Estimates for ideal, clean interfaces

Calculations on Li(110) on a WSi2(101) (molybdenum disilicide structure) substrate with estimated r²SCAN+rVV10 (remark: this method has passed no lab check, and failed one on pairs that react) yield a work of separation of 2.3 J/m². Calculations on an orthorhombic ScGe(001)/tetragonal TiGa3(001) stack with estimated r²SCAN+rVV10 yield a work of separation of 2.3 J/m². Calculations on a cubic TmMg(110)/rhombohedral Bi2Se3(0001) stack with estimated r²SCAN+rVV10 (remark: this method failed a lab check: work of separation) yield a work of separation of 2.3 J/m². Calculations on an antifluorite Ir2P(111)/cubic SrF2(111) stack with estimated r²SCAN+rVV10 (remark: this method failed a lab check: work of separation) yield a work of separation of 0.5 J/m². With estimated r²SCAN+rVV10, we obtain for a tetragonal CoPt(101)/tetragonal WSi2(101) stack a work of separation of 3.7 J/m². With estimated r²SCAN+rVV10, we obtain for a cubic Fe(110)/cubic Ir(111) stack a work of separation of 5.6 J/m². With estimated r²SCAN+rVV10, we obtain for I4/m Ti5Te4(100) on Pnma Ca2Ge(001) (remark: this method failed a lab check: work of separation) a work of separation of 0.7 J/m². With estimated r²SCAN+rVV10, we obtain for a cubic TiCoSb(100)/orthorhombic OsP2(101) stack a work of separation of 3.2 J/m².